Estimated by a model fitted to DFT

monoclinic HfO2 (space group P21/c), H interstitial paired with interstitial K; ML-HSE06; binding energy (positive if they attract) (Fermi level at the host's own trapped hole's level): -0.07 eV